crystal  space group  functional  elastic constant (C11) [GPa]
BaScIn4 intermetallic  P6/mmm  ML-r²SCAN  90
Ca2Y2Mg15Ag12Au2  C2/m  ML-r²SCAN  95
MnGa2Se2O2  P1  ML-r²SCAN  84
double perovskite Cs2LiLuCl6  -  ML-r²SCAN+rVV10  45
CaTi6Nb2Ge10 (calcium titanium niobium germanide)  P31m  ML-r²SCAN  227
Nd3InTa intermetallic  R32  ML-r²SCAN  85
Ca3ScPt8 intermetallic  R3m  ML-r²SCAN  252
Ti3NbH2C2  Ima2  ML-r²SCAN  352